These calculated values have been blurred a little, so none is exact.

Our approximate HSE06 + spin-orbit coupling estimate of the electron injection barrier shift for substitutional As on Si site 1 of plane 3, with 4 Si nearest neighbors, in sample 2 of an amorphous Co0.50Si0.50 contact to Si is about -0.6 eV.
Entry for the Sn-for-Ge substitution at site 3 in plane 1 of the a-Ti0.33(Si,Ge)0.67-on-Si0.5Ge0.5 contact (coordination 1 Ti + 2 Ge + 1 Si, sample 2): approximate HSE06 + spin-orbit coupling electron injection barrier shift = about -0.14 eV.
Next is the Sn-for-Ge substitution at site 3 in plane 1 of the a-Ti0.33(Si,Ge)0.67-on-Si0.5Ge0.5 contact (coordination 1 Ti + 2 Ge + 1 Si, sample 2), where approximate HSE06 (VASP, unrelaxed, k points: 2, spin orbit: False) puts the electron injection barrier shift at about 0.27 eV.
For substitutional In on Ge site 7 (7 Ti and 1 Ge neighbors) in the film of the amorphous Ti0.50Ge0.50/Ge contact (sample 1), the electron injection barrier shift at the approximate r2SCAN (VASP, relaxed) level of theory is 0.01 eV.
The electron injection barrier shift for Si-site Se at the junction of amorphous Ti0.50(Si,Ge)0.50 with Si0.5Ge0.5 (wide sample no. 6, plane 1, site no. 1, local environment: 1 Ge, 3 Si), according to approximate HSE06 + spin-orbit coupling, is about -0.17 eV.
Based on approximate HSE06 (VASP, unrelaxed, k points: 2), the electron injection barrier shift for As for Si in plane 4 (site 1, with 4 Si as neighbours) at a contact of amorphous Co0.50Si0.50 on Si, sample 1 is estimated at about -0.82 eV.
The electron injection barrier shift for the B-for-Si substitution at plane 4, site 1 (4-fold coordinated by Si) in wide sample 1 of the a-Ti0.50Si0.50-on-Si contact, according to approximate HSE06 + spin-orbit coupling, is about 0.35 eV.
In the approximate r2SCAN (VASP, relaxed) description of substitutional Sn on Si site 3 (2 Ti and 3 Si neighbors) in layer 2 of the a-Ti0.50Si0.50/Si interface (sample 23), the electron injection barrier shift is -0.1 eV.
